According to ML-r2SCAN, Sr₂NiPd₃Ga₄ in P-4m2, no. 115 has a Debye temp. of 195 K. According to ML-r2SCAN, SrYMg₂ in P4/mmm, no. 123 has a Debye temp. of 257 K. According to ML-r2SCAN, MgMn(CN2)2 in R-3m has a Debye temp. of 507 K. According to ML-r²SCAN+U, KCa2Co2AgF12 in Pc has a Debye temp. of 337 K. At the ML-r²SCAN+U level, V₃CrGaRe₂O₁₂ in C2/c, no. 15 shows a Debye temp. of 582 K. According to ML-r2SCAN, CaMg₂Ag₄Zn in P3m1, no. 156 has a Debye temp. of 216 K. According to ML-r²SCAN+rVV10, CaGa₄Sb₄S in R-3m, no. 166 has a Debye temp. of 273 K. According to ML-r²SCAN+rVV10, LaScAg₂Sn₄ in P4mm, no. 99 has a Debye temp. of 234 K. At the ML-r2SCAN level, La12V3Ga3Mo3Pd4C5 in P-4m2 shows a Debye temp. of 264 K. According to ML-r2SCAN, In₃Ni₂Cu in Cmmm, no. 65 has a Debye temp. of 287 K. At the ML-r2SCAN level, Cu₂SiSe₃ in Cmc2₁, no. 36 shows a Debye temp. of 299 K. According to ML-r²SCAN+U+rVV10, PuO(HSO4)(SO4) in Immm has a Debye temp. of 303 K. At the ML-r2SCAN level, BiNiAl₄ in Pmma, no. 51 shows a Debye temp. of 332 K. According to ML-r2SCAN, Sr8Mg2Au in C2/m has a Debye temp. of 141 K. At the ML-r2SCAN level, CaHf(BO₃)₂ in R-3c, no. 167 shows a Debye temp. of 512 K. According to ML-r2SCAN, AgAsGeSe₃ in Cmcm, no. 63 has a Debye temp. of 211 K. At the ML-r2SCAN level, Er2Ta2In in I4/mmm shows a Debye temp. of 228 K. At the ML-r2SCAN level, Ba2Sc12TePd9 in P4/mmm shows a Debye temp. of 252 K. According to ML-r2SCAN, Au₅AlSn₄ in P-1, no. 2 has a Debye temp. of 155 K. According to ML-r2SCAN, ScIr₂Cu in P4/mmm, no. 123 has a Debye temp. of 344 K. According to ML-r2SCAN, Ag₈In in I4/mmm, no. 139 has a Debye temp. of 212 K. At the ML-r2SCAN level, Sc2BiNi in P4/mmm shows a Debye temp. of 273 K. According to ML-r2SCAN, PtGe (platinum monogermanide) in Pnma, no. 62 has a Debye temp. of 276 K. At the ML-r2SCAN level, La₁₄YSc in P4/mmm, no. 123 shows a Debye temp. of 164 K.